ML-r²SCAN predicts that Gd3Zn4Ge13 (Pm-3n) has a predicted band gap of 0.00 eV.
ML-r²SCAN+rVV10 predicts that the graphite/1L-GaS contact has a unrelaxed work of separation of 0.28 J/m².
ML-r²SCAN+rVV10 gives the Pa₂SrO₆ (10-2) surface (P2₁/m) an ionization potential of 6.20 eV.
ML-r²SCAN+rVV10 predicts that SnSe(010) (Cmcm)/tetragonal LaCuOSe(100) (remark: this method failed a lab check) has a work of separation of 0.61 J/m².
ML-r²SCAN+rVV10 predicts that the Ti₃C₂Cl₂/1L-PdS₂ contact has a unrelaxed work of separation of 0.25 J/m².
ML-r²SCAN+rVV10 gives amorphous Zr₀.₈₁Ba₀.₁₉O₀.₅₇N₀.₈₂ (remark: a learned potential made the glass) a formation energy of -2.39 eV/atom.
ML-r²SCAN+rVV10 gives the Ta₃Ir₃Bi₂ (010) surface (P-1) a surface energy of 0.46 J/m².
ML-r²SCAN with HSE06 band edges gives a vacant sulfur site in FeS₂ (Pnnm) (remark: further charges may be stable) a transition level above valence band (0/-1) of 1.12 eV.